Machine-learning estimates for possibly hypothetical materials:

ML-r2SCAN run on Y3Rh7Sn2 (Pm, monoclinic) finished: B = 147 GPa
ML-r²SCAN+rVV10 run on Cs3Sb2Br9 (P-3m1) finished: B = 17 GPa
ML-r²SCAN+rVV10 run on Cu2MgSiTe3S (Cm) finished: B = 58 GPa
ML-r2SCAN run on MgV2 (Pbam, orthorhombic) finished: B = 77 GPa
ML-r2SCAN run on BaCrTiO6 (P-31c) finished: B = 92 GPa
ML-r2SCAN run on Sm3Nb7Ge2N (P-6m2, hexagonal) finished: B = 128 GPa
ML-r2SCAN run on W3MoMn2 (P4/mmm, tetragonal) finished: B = 250 GPa
ML-r2SCAN run on Zn2Pt9Ag (Pm, monoclinic) finished: B = 230 GPa
ML-r2SCAN run on Sr3CaNi20P12 (R-3m) finished: B = 146 GPa
ML-r2SCAN run on NiZrAg4 (P4/mmm, tetragonal) finished: B = 118 GPa
ML-r2SCAN run on ScY5Ga6 (Cmmm) finished: B = 71 GPa
ML-r²SCAN+rVV10 run on Au2SnS3 (Cmc2_1, orthorhombic) finished: B = 20 GPa
ML-r2SCAN run on Zr2Zn3In3 (Pmmm, orthorhombic) finished: B = 99 GPa
ML-r2SCAN run on Ca7Ti2Sb2O14 (Pmn2_1, orthorhombic) finished: B = 79 GPa
ML-r2SCAN run on Mg2Pd3Al4 (C2/m, monoclinic) finished: B = 108 GPa
ML-r2SCAN run on USbP (P4/nmm, tetragonal) finished: B = 75 GPa
ML-r2SCAN run on LiGeAlO4 (I-4) finished: B = 67 GPa
ML-r2SCAN run on CaRhPtAl (P4_2/mmc, tetragonal) finished: B = 114 GPa
ML-r2SCAN run on ZnTi5In4 (P4/mmm) finished: B = 99 GPa
ML-r2SCAN run on Hf3GeN4 (Pm-3m, cubic) finished: B = 229 GPa
ML-r²SCAN+U run on Ti4Cr3Si2Ag3O18 (P-1, triclinic) finished: B = 132 GPa
ML-r2SCAN run on Nb5Ge (Cmmm, orthorhombic) finished: B = 175 GPa
ML-r²SCAN+rVV10 run on BaYAu2Sb2 (P-3m1, trigonal) finished: B = 62 GPa
ML-r2SCAN run on La3Pd3Al (Cmcm, orthorhombic) finished: B = 72 GPa
ML-r2SCAN run on RaZn2V2O8 (P2_1/m, monoclinic) finished: B = 57 GPa
ML-r2SCAN run on Hf3Zr3Al6Cu4Pt2 (R3m, rhombohedral) finished: B = 143 GPa
ML-r2SCAN run on Ba2CuS3 (Pnma) finished: B = 47 GPa
ML-r2SCAN run on InRuRhGe (P-421m) finished: B = 192 GPa
ML-r2SCAN run on Rh2AuSn4 (R-3m) finished: B = 111 GPa
ML-r2SCAN run on LaY2Co6Ru3C3 (Cm, monoclinic) finished: B = 159 GPa
ML-r2SCAN run on LaAu4Ga4 (Pmma, orthorhombic) finished: B = 96 GPa
ML-r2SCAN run on RbAsO3 (Cm, monoclinic) finished: B = 23 GPa